# Learned estimates of DFT results for materials that may not exist (not first-principles results)

ML-r²SCAN gives HfN on Ga₂AsP(001) an interface energy of 1.14 J/m².
ML-r2SCAN+rVV10 gives Au(001) on GaPO4(01−12) (berlinite structure) (remark: this method failed a lab check) a work of separation of 0.59 J/m².
ML-HSE06 gives ThGaCu2Ag3 (space group Aem2) an estimated band gap of 0.00 eV.
ML-r2SCAN+rVV10 with HSE06 band edges gives monolayer GaTe on Rh(111) (remark: this method failed a lab check) an electron barrier of 0.87 eV.
ML-r²SCAN gives Mg₃₂S₆Se₂₅Te (space group P3m1) an energy of formation of -1.48 eV/atom.
ML-r²SCAN gives Au₇Li₂Pt₃ (space group Fmmm) a shear modulus of 36.4 GPa.
ML-HSE06 gives K₄LaPrS₈Sb₂ (space group P-1) (remark: 4f levels left out) an estimated band gap of 2.60 eV.
ML-r²SCAN gives the (10-1) surface of Ni₂O₅Y₂ (space group P-1) a surface energy of 1.03 J/m2.
ML-r2SCAN+rVV10 predicts that PtTe/single-layer PdSe₂ has a unrelaxed work of separation of 0.32 J/m².
ML-r²SCAN gives the (10-11) surface of NbP₅Sc₄ (space group P6₃/mmc) a surface energy of 1.49 J/m2.
ML-r²SCAN gives AgCa₂Si (space group P2₁/m) a bulk modulus of 44.4 GPa.
an ML model of a dielectric-dependent hybrid with spin–orbit coupling gives the interface of LaSc₀.₂₅Al₀.₇₅O₃ with PbTiO₃ (substrate: NaNbO₃(001)) (remark: this method failed a lab check) a hole barrier from the first layer into the second of -1.26 eV.